Surrogate-model predictions

At the surrogate HSE06 level, Zr migration by the interstitial mechanism in SiGe in F-43m (ordered zinc-blende, charge +2) shows a migration energy of 1.99 eV.
According to ML-HSE06, an Al_Hf substitution paired with Lu at a Hf site in polar orthorhombic HfO2 (remark: shallow levels aren't counted) has a +1/0 level, VBM-referenced of 0.5 eV.
According to ML-estimated HSE06, a complex of K replacing a Ga atom and Zn at a Ga site in zinc-blende GaAs in F-43m has a binding energy in the neutral charge state of 0.42 eV.
According to surrogate HSE06, a Ga atom occupying an In site paired with interstitial N in bixbyite In2O3 in Ia-3 has a binding energy for Ga_In(0) + N_i(+3) → Ga_In–N_i(+3) of 0.84 eV.
According to ML-predicted HSE06, Na on Ge's site next to Si on Ge's site in rutile GeO2 (remark: shallow levels aren't counted) has a 0/-1 level below the conduction band minimum of 2.88 eV.
At the ML-estimated r2SCAN level, La migration by the vacancy mechanism in BAs in F-43m (zinc-blende, on B's site, paired with a vacancy of B, charge -1) shows a rate-limiting migration barrier of 3.93 eV.
At the ML-predicted HSE06 level, a nearest-neighbor pair of an Y_Si substitution and gallium in place of one silicon atom in alpha-quartz SiO2 in P3221 (remark: shallow levels aren't counted) shows a ε(-1/-2) above the valence band maximum of 3.7 eV.
At the surrogate r2SCAN level, the interstitial W atom with charge +1 in InGaAs2 in P-4m2 (ordered zinc-blende) shows a hopping barrier for long-range diffusion of 0.73 eV.
According to estimated HSE06, a complex of a carbon atom occupying an oxygen site and molybdenum replacing an aluminum atom in theta-Al2O3 (remark: shallow levels aren't counted) has a +6/+5 level, VBM-referenced of 0.34 eV.
At the surrogate HSE06 level, Bi in place of one Si atom next to an extra, interstitial Cr atom in diamond cubic Si in Fd-3m shows a binding energy of the pair in charge state +2 of -0.31 eV.
According to surrogate HSE06, substitutional Ga on the C sublattice paired with Ge substituting for Si in 3C-SiC has a binding energy (positive if they attract) (between neutral defects) of 0.06 eV.
According to estimated r2SCAN, interstitial B, q = +3 in AlAs in F-43m (zinc-blende) has a hopping barrier for long-range diffusion of 1.05 eV.
At the surrogate HSE06 level, a Ca_B substitution paired with magnesium on the boron site in h-BN (remark: shallow levels aren't counted) shows a +2/+1 transition level relative to the CBM (downward) of 5 eV.
At the ML-estimated HSE06 level, a Fe atom at an interstitial site beside a N vacancy in wurtzite AlN in P63mc shows a complex binding energy, v_N(+1) + Fe_i(+2) → v_N–Fe_i(+3) of -0.29 eV.
At the ML-HSE06 level, Co atom at an interstitial site in charge state +3 in wurtzite GaN shows an energy barrier for diffusion (excluding formation) of 1.87 eV.
According to surrogate HSE06, a pair made of an Al-on-Ga substitution and a vanadium interstitial in monoclinic Ga2O3 (remark: shallow levels aren't counted) has a transition level below conduction band (+3/+2) of 2.25 eV.
At the ML-HSE06 level, the As_O-S_O complex in Cu2O in Pn-3m (remark: shallow levels aren't counted) shows a E(+1/0) − E_VBM of 0.64 eV.
At the estimated HSE06 level, substitutional K on the Mg site as a nearest neighbour of an extra Mn atom between lattice sites in rock-salt MgO shows a binding energy (positive if they attract) (Fermi level at the valence band's top) of 0.78 eV.
At the ML-HSE06 level, a complex of Y at a Zn site and an O vacancy in wurtzite ZnO shows a binding energy with pair and constituents neutral of -0.09 eV.
At the ML-HSE06 level, a complex of the O vacancy and K substituting for Ga at nearest-neighbour separation in crystalline InGaZnO4, with Ga and Zn ordered in rows (remark: shallow levels aren't counted) shows a depth of the +1/0 level below the CBM of 2.33 eV.
According to surrogate HSE06, the 1NN complex of Zr occupying one Y site with Se occupying one O site in bixbyite Y2O3 (remark: shallow levels aren't counted) has a location of ε(+3/+1) above the valence band edge of 1.09 eV.
At the ML-estimated HSE06 level, a complex of one Al atom in place of a host Ti atom and Ca substituting for Ti at nearest-neighbour separation in anatase TiO2 in I41/amd (remark: shallow levels aren't counted) shows a transition level above valence band (+1/0) of 0.85 eV.
According to estimated HSE06, Fe on Zr's site next to interstitial Co in HfZrO4 in Pc (an ordered alloy) has a complex binding energy for total charge -2 of 0.69 eV.
At the ML-predicted HSE06 level, the Nb-on-Si substitution adjacent to Si occupying one N site in beta-Si3N4 (remark: shallow levels aren't counted) shows a ε(-2/-3) referenced to the valence band edge of 5.58 eV.
According to ML-predicted HSE06, the Hf_La-Sc_La complex in hexagonal La2O3 (remark: shallow levels aren't counted) has a +2/+1 level, VBM-referenced of 0.47 eV.
At the estimated HSE06 level, As on the Zr site paired with P substituting for O in monoclinic ZrO2 in P21/c shows an energy released by the reaction As_Zr(+1) + P_O(+5) → As_Zr–P_O(+6) of 0.87 eV.
At the ML-predicted HSE06 level, the first-neighbour pair formed by the Na_i defect and the Hf_Zn substitutional defect in cubic ZnS shows a pair binding energy for a Fermi level at the conduction band's bottom of 0.26 eV.
At the ML-predicted HSE06 level, the 1NN complex of substitutional Sn on the Sc site with a single N atom replacing O in bixbyite Sc2O3 shows a charge-conserving binding energy for N_O(-1) + Sn_Sc(+1) → N_O–Sn_Sc(0) of 0.86 eV.
According to ML-estimated HSE06, a complex of Cl replacing a C atom and a missing C atom in C in Fd-3m (remark: shallow levels aren't counted) has a thermodynamic charge transition level (+1/0) from the valence band of 2.67 eV.
At the estimated HSE06 level, a single Ti atom replacing Si with the F-on-O substitution as its nearest neighbour in ZrSiO4 in I41/amd shows an energy released by the reaction F_O(+1) + Ti_Si(0) → F_O–Ti_Si(+1) of 0.34 eV.
According to ML-predicted HSE06, a nearest-neighbor pair of Y replacing a W atom and a Mo_W substitution in 2H-WS2 in P63/mmc has a binding energy of the pair in charge state 0 of 0.01 eV.
At the estimated HSE06 level, interstitial Fe paired with one O atom in place of a host Ce atom at nearest-neighbour distance in fluorite CeO2 (remark: shallow levels aren't counted) shows a transition level above valence band (+1/0) of 2.1 eV.